Estimated by a model fitted to DFT

We ran ML-predicted r²SCAN+rVV10 on AgMg(110) on N-ended TaN(11−21) (ε-TaN structure) (remark: this method has passed no lab check, and failed one on pairs that react) and found that its work of separation (WoS) is 2 J m-2. We ran ML-predicted r²SCAN+rVV10 on cubic TbMg(111) with a tetragonal FeNi(100) overlayer and found that its work of interfacial separation is 3.2 J m-2. When tetragonal Cu2WS4(001) with an orthorhombic Cu2SnTe3(101) overlayer is calculated with ML-predicted r²SCAN+rVV10 (remark: this method failed a lab check: work of separation), the work of interfacial separation is 0.3 J m-2. We ran ML-predicted r²SCAN+rVV10 on hexagonal Ti2AlN(0001) with a TiSi2(111) (Fddd) overlayer and found that its work of interfacial separation is 3.9 J m-2. When hexagonal MoS2(0001) with a tetragonal Cu2CdSnTe4(103) overlayer is calculated with ML-predicted r²SCAN+rVV10, the work of interfacial separation is 0.2 J m-2. We ran ML-predicted r²SCAN+rVV10 on tetragonal Hf5Te4(110) with a cubic NdSe(100) overlayer and found that its work of interfacial separation is 0.9 J m-2. We ran ML-predicted r²SCAN+rVV10 on P6/mmm AlB2(0001) on P4/mmm K2PtCl4(001) (remark: this method failed a lab check: work of separation) and found that its work of interfacial separation is 0.2 J m-2. We ran ML-predicted r²SCAN+rVV10 on cubic Ta(110) with a cubic LaRh2(111) overlayer and found that its work of interfacial separation is 3.3 J m-2. We ran ML-predicted r²SCAN+rVV10 on Cmcm NiB(111) on P4/nmm LaOF(100) (remark: this method failed a lab check: work of separation) and found that its work of interfacial separation is 1.2 J m-2. We ran ML-predicted r²SCAN+rVV10 on orthorhombic Y4C5(110) with a monoclinic NbSb2(20-1) overlayer and found that its work of interfacial separation is 1.7 J m-2. When Ce(111) on N-ended Ta2N(11−21) (ε-Fe2N structure) is calculated with ML-predicted r²SCAN+rVV10 (remark: this method has passed no lab check, and failed one on pairs that react), the work of separation (WoS) is 3.1 J m-2. We ran ML-predicted r²SCAN+rVV10 on tetragonal Ni3P(100) with a tetragonal PdHg(101) overlayer and found that its work of interfacial separation is 2.4 J m-2. We ran ML-predicted r²SCAN+rVV10 on monoclinic NbSb2(10-1) with a tetragonal TaAs(103) overlayer and found that its work of interfacial separation is 1 J m-2. When cubic Cu3VS4(110) with a cubic HfB12(100) overlayer is calculated with ML-predicted r²SCAN+rVV10 (remark: this method failed a lab check: work of separation), the work of interfacial separation is 1.3 J m-2. When rhombohedral RbTbSe2(10-11) with a hexagonal Tc(10-11) overlayer is calculated with ML-predicted r²SCAN+rVV10 (remark: this method failed a lab check: work of separation), the work of interfacial separation is 1.3 J m-2. We ran ML-predicted r²SCAN+rVV10 on the Os(0001)–In2O3(01−12) (corundum type) interface (remark: this method failed a lab check: a work of adhesion's change between two substrates) and found that its work of separation (WoS) is 2 J m-2. When tetragonal CuMnAs(100) with a cubic Sc3InN(111) overlayer is calculated with ML-predicted r²SCAN+rVV10, the work of interfacial separation is 2.5 J m-2. When tetragonal MnGa(001) with a tetragonal RuO2(101) overlayer is calculated with ML-predicted r²SCAN+rVV10, the work of interfacial separation is 4.1 J m-2. We ran ML-predicted r²SCAN+rVV10 on cubic CsF(100) with a rhombohedral KDyS2(0001) overlayer and found that its work of interfacial separation is 0.3 J m-2. When monoclinic ZrTe3(001) with a hexagonal WB2(0001) overlayer is calculated with ML-predicted r²SCAN+rVV10, the work of interfacial separation is 2 J m-2. We ran ML-predicted r²SCAN+rVV10 on rhombohedral RbNdS2(10-14) with a hexagonal V2GaC(0001) overlayer (remark: this method failed a lab check: work of separation) and found that its work of interfacial separation is 1.5 J m-2. We ran ML-predicted r²SCAN+rVV10 on cubic Na3OCl(110) with a cubic RbHgF3(110) overlayer and found that its work of interfacial separation is 1.3 J m-2. We ran ML-predicted r²SCAN+rVV10 on hexagonal Pt2Ge(10-10) with an orthorhombic YSi(001) overlayer and found that its work of interfacial separation is 3.2 J m-2. When P6322 Ni3N(11-21) on Fddd TiGe2(111) is calculated with ML-predicted r²SCAN+rVV10, the work of interfacial separation is 3.1 J m-2.